In0.5Ga0.5P/Hg0.375Zn0.625S interface, (001) orientation, at the in-plane lattice constant of GaAs / ML-HSE06 + spin-orbit coupling (remark: this method failed a lab check) / electron barrier from the first layer into the second: -0.67 eV
Si0.8125Ge0.1875/Si0.75Ge0.21875Sn0.03125 on Si0.5Ge0.5(001) / ML-HSE06 + spin-orbit coupling (remark: this method failed a lab check) / electron barrier from the first layer into the second: 0.11 eV
Hg0.375Zn0.5Cd0.125Te/Hg0.0625Cd0.9375Te interface, (001) orientation, at the in-plane lattice constant of GaSb / ML-HSE06 + spin-orbit coupling (remark: this method failed a lab check) / electron barrier from the first layer into the second: 0.14 eV
GaAs0.5Sb0.5/In0.6875Al0.3125P interface, (001) orientation, at the in-plane lattice constant of InAs / ML-HSE06 + spin-orbit coupling (remark: this method failed a lab check) / electron barrier from the first layer into the second: 0.34 eV